Properties predicted by machine learning (not calculations)

Sc4Zr3Hf6Ce [Immm] by ML-r2SCAN → intraband plasma frequency 2.57 eV
PtCrRh2La6 [R3] by ML-r2SCAN → intraband plasma frequency 1.93 eV
In4Pd15Tm [P4/mmm] by ML-r2SCAN → intraband plasma frequency 3.76 eV
RuTi4Ge [F-43m] by ML-r2SCAN → intraband plasma frequency 1.55 eV
U9Mg4Y3Si7 [P4/mmm] by ML-r2SCAN → intraband plasma frequency 1.61 eV
VGaB2 [Amm2] by ML-r2SCAN → intraband plasma frequency 3.38 eV
Al2IrCo [Fm-3m] by ML-r2SCAN, from the Fermi surface → average plasma frequency ωp 4.50 eV
Fe4Re3Si6W7 [Cm] by ML-r2SCAN → intraband plasma frequency 2.02 eV